Estimates for ideal, clean interfaces

According to surrogate r²SCAN+rVV10, I4/m Nb4N5(100) on Cmcm BaPd(010) has a work per unit area to separate the interface into two free surfaces of 1.6 J/m^2. At the surrogate r²SCAN+rVV10 level, a Ni2Si(101)/Li2PdO2(011) junction (remark: this method failed a lab check: work of separation) shows a work per unit area to separate the interface into two free surfaces of 1.1 J/m^2. According to surrogate r²SCAN+rVV10, a HfH2(101)/SrCO3(100) junction (remark: this method failed a lab check: work of separation) has a work per unit area to separate the interface into two free surfaces of 0.8 J/m^2. At the surrogate r²SCAN+rVV10 level, a VP(10-10)/SmRh(100) junction shows a work per unit area to separate the interface into two free surfaces of 3.6 J/m^2. According to surrogate r²SCAN+rVV10, an YbSi2(11-20)/As2Te3(001) junction (remark: this method failed a lab check: work of separation) has a work per unit area to separate the interface into two free surfaces of 0.7 J/m^2. At the surrogate r²SCAN+rVV10 level, an YAg(110)/Cu(111) junction shows a work per unit area to separate the interface into two free surfaces of 2.8 J/m^2. According to surrogate r²SCAN+rVV10, a CuAl2(110)/NbO(100) junction has a work per unit area to separate the interface into two free surfaces of 3.1 J/m^2. At the surrogate r²SCAN+rVV10 level, a ScSi(001)/ErAs(100) junction shows a work per unit area to separate the interface into two free surfaces of 1.3 J/m^2. According to surrogate r²SCAN+rVV10, a 4H SiC(0001)B/K3Bi(0001) junction has a work per unit area to separate the interface into two free surfaces of 1.8 J/m^2. According to surrogate r²SCAN+rVV10, C2/m AlNbO4(20-1) on F-43m ZnS(110) has a work per unit area to separate the interface into two free surfaces of 0.3 J/m^2. At the surrogate r²SCAN+rVV10 level, a Ca3VN3(010)/B(10-11) junction shows a work per unit area to separate the interface into two free surfaces of 2.3 J/m^2. According to surrogate r²SCAN+rVV10, a MnPt(101)/Bi(01-12) junction has a work per unit area to separate the interface into two free surfaces of 1.7 J/m^2. According to surrogate r²SCAN+rVV10, a TmAu(111)/Cu3Al(100) junction has a work per unit area to separate the interface into two free surfaces of 2.6 J/m^2. At the surrogate r²SCAN+rVV10 level, a ThN(100)/FeF2(110) junction (remark: this method failed a lab check: work of separation) shows a work per unit area to separate the interface into two free surfaces of 2.3 J/m^2. According to surrogate r²SCAN+rVV10, a Ta2GaC(0001)/tetragonal MoO2(001) junction has a work per unit area to separate the interface into two free surfaces of 3.5 J/m^2. According to surrogate r²SCAN+rVV10, Pm-3n Mo3Si(110) on R-3m PdCoO2(01-12) has a work per unit area to separate the interface into two free surfaces of 3.2 J/m^2. According to surrogate r²SCAN+rVV10, a GaSb(110)/CuRhO2(10-14) junction has a work per unit area to separate the interface into two free surfaces of 1.4 J/m^2. At the surrogate r²SCAN+rVV10 level, a LaSn3(110)/WC(11-20) junction shows a work per unit area to separate the interface into two free surfaces of 2.5 J/m^2. According to surrogate r²SCAN+rVV10, a Ba3SiO5(001)/YN(100) junction has a work per unit area to separate the interface into two free surfaces of 0.9 J/m^2. According to surrogate r²SCAN+rVV10, Pm-3m Sc3InN(100) on Pnma TcP3(100) (remark: this method failed a lab check: work of separation) has a work per unit area to separate the interface into two free surfaces of 2.4 J/m^2. At the surrogate r²SCAN+rVV10 level, Pnma HfSi(210) on P63/mmc Ti2AlN(0001) shows a work per unit area to separate the interface into two free surfaces of 3.9 J/m^2. At the surrogate r²SCAN+rVV10 level, a TiAl(101)/hexagonal La(0001) junction shows a work per unit area to separate the interface into two free surfaces of 2.4 J/m^2. According to surrogate r²SCAN+rVV10, the SnO2(110)/RuAl(110) interface (remark: this method failed a lab check: a work of adhesion's change between two substrates) has a reversible work per unit area to separate the interface into two free surfaces of 2.3 J/m^2. According to surrogate r²SCAN+rVV10, a TaB(001)/CoSn(0001) junction has a work per unit area to separate the interface into two free surfaces of 4.7 J/m^2.